Output of a DFT surrogate for real and hypothetical materials.

When Ru2Nb2CuBa2P4O18 (No. 1) is calculated with ML-r²SCAN+U, the ρ is 4.83 g/cm^3. We ran ML-r2SCAN on MgAg2GeTe2S2 (No. 5) and found that its ρ is 4.90 g/cm^3. When MgWO4 (I41/a) is calculated with ML-HSEsol, the ρ is 6.87 g/cm^3. When Al2CaTeO6 (No. 15) is calculated with ML-r2SCAN, the ρ is 4.10 g/cm^3. When Au2Rh5MgY5S (No. 99) is calculated with ML-r2SCAN, the ρ is 8.59 g/cm^3. We ran ML-r²SCAN+U+rVV10 on Al2MnNiO6 (No. 2) and found that its ρ is 4.78 g/cm^3. When Ba3Mg6V2O24As4 (No. 1) is calculated with ML-r²SCAN+U, the ρ is 4.14 g/cm^3. We ran ML-r2SCAN on Ac2TePd (No. 14) and found that its ρ is 8.34 g/cm^3.